Sb2TeSe2 (0001) on a BaSnO3 (100) substrate, coincidence cell 2 by ML-r2SCAN+rVV10 with HSE06 band edges → VBM of Sb2TeSe2 relative to BaSnO3 1.4 eV
(110)-oriented F6MoNi surface in I4/mmm, tetragonal, from the bulk band edges by ML-hybrid DFT (HSE06) → ionization energy 8.0 eV
ErVO4 in I41/a by ML-DD-r2SCANH (remark: 4f levels left out) → predicted bandgap 5.0 eV
(110)-oriented MoTi2Zr surface in P4/mmm, tetragonal by ML-DFT (r2SCAN) → adsorption energy of NH3 calculated with the r²SCAN functional -1.2 eV
SrMn14Se3S13 in C2 by ML-optB88-vdW → enthalpy of formation -0.8 eV per atom
CrLiNaO4 in Cmcm, orthorhombic by ML-r2SCAN+U and HSE06 → high-frequency dielectric constant ε∞ 3.0
NaZnP in P4/nmm, interstitial Mg, in the growth that favours it most by ML-r2SCAN with HSE06 band edges (remark: further charges may be stable) → formation energy for EF in the middle of the band gap 3.1 eV
Li8S12Th3Zr in P2, monoclinic by ML-DFT (r2SCAN) → G-modulus 26 GPa
non-crystalline Zr21.7Hf8.7Si3O66.7 by ML-DFT (r2SCAN) (remark: a learned potential made the glass) → total dielectric constant (electronic + ionic) 21
Cs2GeI4 in I4/mmm by ML-DFT (r2SCAN) → direction-averaged phonon thermal conductivity of the isotopically pure crystal at 300 K from the Boltzmann transport equation with r2SCAN 0.5 W m⁻¹ K⁻¹
carbon in P6_3/mmc, hexagonal, isolated Ga solute atom by ML-r2SCAN+rVV10 → heat of solution ΔH_sol from the pure element 6.9 eV
Ag4PtSr5 in P4/mmm, tetragonal by ML-DFT (r2SCAN) → incompressibility 35 GPa